Estimates for ideal, clean interfaces

At the ML-estimated r²SCAN+rVV10 level, Pna2_1 MgSiN2(010)/P6_3mc AlN(10-10) shows an interface separation energy of 1.96 J/m^2.
At the ML-estimated r²SCAN+rVV10 level, P6/mmm ThIr5(0001)/P2_13 CoSi(111) shows an interface separation energy of 4.71 J/m^2.
At the ML-estimated r²SCAN+rVV10 level, P6_3/mmc Er(0001)/P6_3/mmc Re(0001) shows an interface separation energy of 3.99 J/m^2.
At the ML-estimated r²SCAN+rVV10 level, Fm-3m HfB12(100) on Fm-3m Co(100) shows an interface separation energy of 4.73 J/m^2.
At the ML-estimated r²SCAN+rVV10 level, Fd-3m ZnAl2O4(110)/Pnma GdScO3(001) shows an interface separation energy of 2.99 J/m^2.
According to ML-estimated r²SCAN+rVV10, Cmc2_1 Ge2ON2(100)/R-3 CaPdF6(11-20) has an interface separation energy of 1.46 J/m^2.
According to ML-estimated r²SCAN+rVV10, Fm-3m ThSe(100)/P6_3/mcm Hf5Al3N(10-10) has an interface separation energy of 1.74 J/m^2.
At the ML-estimated r²SCAN+rVV10 level, F-43m TbNiSb(110)/P6_3/mmc LiO(11-20) shows an interface separation energy of 3.21 J/m^2.